Surrogate-model predictions

Formula; Space group; Case; Theory; Remark; Result
alpha-aluminum oxide; R-3c; nitrogen–tungsten defect pair (N_{O}–W_{Al}); ML-estimated HSE06 hybrid DFT; shallow levels aren't counted; ε(-1/-2) − Ev 7.2 eV
monoclinic hafnia; P21/c; magnesium–iron defect pair (Mg_{Hf}–Fe_{i}); surrogate HSE06 hybrid DFT; shallow levels aren't counted; acceptor ionization energy (0/-1) 3.02 eV
4H-silicon carbide; -; magnesium–lithium defect pair (Mg_{Si}–Li_{i}); ML-HSE06 hybrid DFT; -; complex binding energy (Mg_{Si} (q = -1) + Li_{i} (q = +1) ⇌ (Mg_{Si}–Li_{i}) (q = 0), positive means attraction) 1.16 eV
wurtzite aluminum nitride; -; boron–tin defect pair (B_{Al}–Sn_{Al}); estimated HSE06 hybrid DFT; -; complex binding energy (B_{Al} (q = 0) + Sn_{Al} (q = +1) ⇌ (B_{Al}–Sn_{Al}) (q = +1), positive means attraction) 0.21 eV
monoclinic ZrO2; P21/c; Nb on Zr's site next to Ti on Zr's site; ML-predicted HSE06 hybrid DFT; -; complex binding energy (Nb_{Zr} (q = -1) + Ti_{Zr} (q = -1) ⇌ (Nb_{Zr}–Ti_{Zr}) (q = -2), positive means attraction) -0.16 eV